Machine-learning estimates, not calculations

InGaZnO4 (P2/m), substitutional Cd on the Ga site as a nearest neighbour of a single Hf atom replacing Ga, an ordered alloy by ML-HSE06 (remark: shallow levels aren't counted) → thermodynamic charge transition level (+1/0) from the valence band 0.31 eV
bulk 2H-WSe2, nearest-neighbour pair of interstitial Mn and substitutional In on the W site by ML-HSE06 (remark: shallow levels aren't counted) → transition level above valence band (0/-1) 1.42 eV
wurtzite GaN, La on Ga's site next to W on Ga's site by surrogate HSE06 (remark: shallow levels aren't counted) → transition level for +1/0 relative to the VBM 2.89 eV
β-Ga2O3, Mg at a site normally held by Ga next to the Fe_i defect by estimated HSE06 (remark: shallow levels aren't counted) → E(+1/0) − E_VBM 2.6 eV
bulk 2H-MoS2, Ga on Mo's site next to La on Mo's site by ML-HSE06 (remark: shallow levels aren't counted) → -2/-3 level, VBM-referenced 1.22 eV
monoclinic HfO2, interstitial Cu atom and F on the O sublattice side by side by ML-HSE06 (remark: shallow levels aren't counted) → position of the 0/-2 level above the VBM 5.37 eV
corundum (Al2O3), Fe at an Al site paired with S replacing an O atom by estimated HSE06 (remark: shallow levels aren't counted) → thermodynamic charge transition level (+1/0) from the valence band 2.02 eV
fluorite CeO2, O_Ce substitution paired with Y substituting for Ce by estimated HSE06 (remark: shallow levels aren't counted) → ε(-3/-5) − E_V 3.26 eV